Surrogate-model predictions

4H-SiC, complex of F replacing a Si atom and S in place of one Si atom by ML-predicted HSE06 -> pair binding energy for a Fermi level at mid-gap 1.38 eV
α-Al2O3, W_Al-H_i pair by ML-estimated HSE06 -> binding energy of the -2 complex 0.98 eV
monoclinic HfO2, nearest-neighbor pair of interstitial Fe and Ti in place of one Hf atom by estimated HSE06 -> stabilization energy of the pair in Ti_Hf(0) + Fe_i(0) → Ti_Hf–Fe_i(0) 0.66 eV
wurtzite GaN, Hf_Ga-P_N complex by ML-estimated HSE06 -> complex binding energy with E_F at the conduction band's bottom -0.22 eV